Predictions of a model fitted to DFT for real and hypothetical materials:

[an ML model of the study of a defect (r²SCAN+rVV10, against HSE06's band edges)] Cd4Te3O [No. 25], tellurium-site bromine (Br(Te)) (remark: further charges may be stable): defect's formation energy in mid-gap, under the growth that favours it = -0.41 eV
[ML-r²SCAN+rVV10 with HSE06 band edges] In3BiS4 [No. 9], sulfur-site nitrogen (N(S)), growth conditions most conducive to defect formation (remark: further charges may be stable): formation energy with Fermi level in mid gap = 2.49 eV
[ML-r²SCAN with HSE06 band edges] GeSe2O6 [No. 14], oxygen-site chlorine (Cl(O)), growth conditions most conducive to defect formation (remark: further charges may be stable): formation energy with Fermi level in mid gap = 2.42 eV
[ML-r²SCAN+rVV10 with HSE06 band edges] strontium metaniobate [No. 200], oxygen-site nitrogen (N(O)), growth conditions most conducive to defect formation (remark: further charges may be stable): formation energy with Fermi level in mid gap = 2.30 eV